Surrogate-model predictions

surrogate r2SCAN+rVV10 run on 4H SiC(10-10) on Sm2O2Se(01-11) finished: work of separation = 1.71 J/m²
surrogate r2SCAN+rVV10 run on MgAg(100) on LiTa3O8(110) (remark: this method failed a lab check: work of separation) finished: work of separation = 0.98 J/m²